Approximate values: calculated results with some random noise added.

Property: work of separation; system: R-3m Cs2O(10-14) on Cmcm Sr3Sn2O7(100); approximate r2SCAN+rVV10 value: 0.9 J m-2.
In the approximate HSE06 description of a silicon–magnesium defect pair (SiHf–MgHf) in ferroelectric orthorhombic hafnium oxide (remark: the host may rearrange around Mg_Hf–Si_Hf(0); the host may rearrange around Mg_Hf(0)), the E_b (isolated defects minus complex) for neutral defects is 1.67 eV.
If you need the valence band step from Ge3N4 to PbS for the PbS(110)/Ge3N4(10-10) interface, approximate r2SCAN+rVV10 with HSE06 band edges gives 0.82 eV.
For the electron injection barrier shift of an atom of arsenic inserted among 3 Ti and 5 Ge neighbours in a void of the amorphous Ti0.50Ge0.50 contact film on Ge (sample no. 1, site no. 1), approximate r2SCAN (VASP, unrelaxed) yields -0.10 eV.
Applied to the Sr2B2O5(101)/tetragonal GeO2(100) interface, approximate r2SCAN+rVV10 with HSE06 band edges gives the valence band step from GeO2 to Sr2B2O5 as 3.26 eV.
System: a zirconium–tungsten defect pair (ZrHf–WHf) in monoclinic hafnium oxide; functional: approximate r2SCAN; E_b (isolated defects minus complex) for (W_Hf-Zr_Hf)× from W_Hf× + Zr_Hf×: -0.10 eV.
Question: For TeO2 on GaS, what is the conduction band step from GaS to TeO2 in approximate r2SCAN+rVV10 with HSE06 band edges? Answer: 0.5 eV.
The predicted 3D migration barrier for Fe_i migration in yttrium oxide (#206, bixbyite, triply positive, unpaired electrons: 5), using approximate r2SCAN, is 1.3 eV.
The short answer is that the approximate PBE0 E_b (isolated defects minus complex) for (W_Hf-Zr_Hf)× from W_Hf× + Zr_Hf× for a zirconium–tungsten defect pair (ZrHf–WHf) in m-hafnium oxide is 0.2 eV.
Our approximate r2SCAN estimate of the migration barrier within the (0 0 1) plane for Ca migration by the interstitial mechanism in La2O3 (P-3m1, hexagonal, charge +2) is about 1.75 eV.
The table lists the approximate HSE06 + spin-orbit coupling conduction band step from Si0.59375Ge0.40625 to Si0.75Ge0.25 for the Si1−xGex (x = 0.40625)/Si1−xGex (x = 0.25) heterojunction, pseudomorphic on Si0.75Ge0.25(001) as about 0.2 eV.
Applied to Hf migration by the interstitial mechanism in ZrO2 (P21/c, monoclinic, charge +4), approximate r2SCAN gives the upper limit of the migration energy for three-dimensional diffusion as 2.5 eV.
For Be replacing Al or Ga at the interface of Al0.25Ga0.75As grown on GaAs(001) (1.56×10¹⁴ per cm²), the impurity segregation energy (interface minus bulk GaAs) at the approximate HSE06 level of theory is about 0.0 eV.
With the approximate HSE06 functional, the E_b (isolated defects minus complex) for neutral defects for a vacancy–silicon defect pair (VAs–SiAs) in zinc-blende gallium arsenide (#216) (remark: v_As can rearrange into a lower defect) works out to 1.4 eV.
